CuCoO2 [Pca21], (100) surface by ML-r2SCAN+U -> surface energy 0.89 J/m2